Machine-learning estimates for real and hypothetical materials (not calculations).

Calculations on the (001) facet of monoclinic TaNbC [C2/m, #12] with ML-r²SCAN yield a work function φ of 4.13 eV.
Calculations on melt-quenched amorphous Hf0.76Zr0.16Al0.08O1.96 with ML-r2SCAN with HSE06's shift (remark: a learned potential made the glass; this method failed a lab check) yield an estimated Eg (Tauc) of 5.38 eV.
With ML-r²SCAN, we obtain for orthorhombic Mg2PdO4 [Cmmm, #65] a hole eff. mass of 2.02 m0.
With ML-r2SCAN+U, we obtain for tetragonal Na2TlGdO4 [I-4m2, #119] an estimated band gap of 1.24 eV.
With ML-r2SCAN+rVV10, we obtain for the (170) facet of orthorhombic Ca2LaIr [Cmcm, #63] a work function φ of 2.73 eV.
Calculations on SrCdS2 [Pm] (at 300 K) with ML-r2SCAN+rVV10 yield a lattice thermal conductivity κl in the absence of isotopic disorder of 1.97 W/m-K.
Calculations on cubic SrCu3Sb2 [P-43m, #215] with ML-r²SCAN yield an estimated band gap of 0.00 eV.
Calculations on triclinic USe2Cl2 [P-1, #2] with ML-HSE yield an estimated band gap of 2.06 eV.
Calculations on Sm on Cd's site in CdSiAg2Ru3Se7S3 [I-42m] with ML-r2SCAN+rVV10 with HSE06 band edges (remark: further charges may be stable; 4f levels left out) yield a donor level (0/+1) above Ev of 1.08 eV.
With ML-r2SCAN with HSE06's shift, we obtain for amorphous As28Ti35S37 (remark: a learned potential made the glass; this method failed a lab check) an estimated Eg (Tauc) of 1.92 eV.
With ML-r2SCAN+rVV10 with HSE06 band edges, we obtain for monolayer MoSi2N4 on VN(100) (remark: this method failed a lab check) a barrier height ΦBn of 0.17 eV.
Calculations on the interface of In0.1875Al0.5625Ga0.25As0.875P0.125 with In0.25Al0.625Ga0.125As (substrate: AlAs0.4375Sb0.5625(001)) with ML-HSE06+SOC (remark: this method failed a lab check) yield a band offset CBM(In0.25Al0.625Ga0.125As) − CBM(In0.1875Al0.5625Ga0.25As0.875P0.125) of 0.01 eV.
Calculations on tetragonal Sr4AcScAl2O10 [I4/mcm, #140] with ML-r²SCAN (remark: without LO-TO splitting) yield a highest optical phonon frequency at Γ of 842 1/cm.
With ML-r²SCAN, we obtain for rhombohedral Bi8Mo8O27 [R3m, #160] an enthalpy of formation of -1.73 eV atom⁻¹.
Calculations on Na3Ge3N5 [P21] with ML-HSE yield an enthalpy of formation of -0.21 eV atom⁻¹.
Calculations on AgCu2PS4(110) on top of Rb2PtS2(001) with ML-r2SCAN+rVV10 with HSE06 band edges yield a band offset VBM(AgCu2PS4) − VBM(Rb2PtS2) of -1.63 eV.